{"compound": "monoclinic Al3C2", "space_group": "C2/c", "method": "ML-PBEsol", "ρ(300 K) [uOhm cm]": 22.5}
{"compound": "face-centered cubic platinum", "system": "dilute S solute", "method": "ML-r2SCAN", "solution energy referenced to the solute's elemental chemical potential [eV]": 1.76}
{"compound": "rhombohedral MgCdAl2Ti2(PO4)6 (10-14)", "space_group": "R3", "method": "ML-r²SCAN+U", "surface energy [J/m2]": 0.89}
{"compound": "triclinic B12H10Br2N2Zn", "space_group": "P-1", "method": "ML-r²SCAN+rVV10", "formation enthalpy [eV/atom]": -0.26}
{"compound": "tetragonal LiZn2Ge5P", "space_group": "I-42m", "system": "neutral Zn vacancy, Zn-rich", "method": "ML-r2SCAN", "ΔE_f [eV]": 1.63}
{"compound": "triclinic LiZnF6", "space_group": "P-1", "method": "ML-HSE06+D3", "formation enthalpy [eV/atom]": -1.61}
{"compound": "cubic Tb3Ga", "space_group": "Pm-3m", "method": "ML-r2SCAN", "K_0 [GPa]": 54}
{"compound": "cubic ordered GaSb0.25As0.75", "space_group": "P-43m", "method": "ML-HSE06", "estimated E_g [eV]": 0.76}
{"compound": "Ca6OAl", "space_group": "I4/mmm", "method": "ML-r2SCAN", "plasma energy [eV]": 2.85}
{"compound": "TiPt8/4H-SiC(0001)", "method": "ML-r²SCAN with HSE06 band edges", "remark": "this method failed a lab check", "electron barrier height [eV]": 1.96}
{"compound": "LaMgCuP2", "space_group": "P3m1", "method": "ML-r2SCAN", "hole effective mass [m0]": 0.49}
{"compound": "BiTlTe3", "space_group": "R3m", "method": "ML-vdW-DF-cx", "estimated E_g [eV]": 0.04}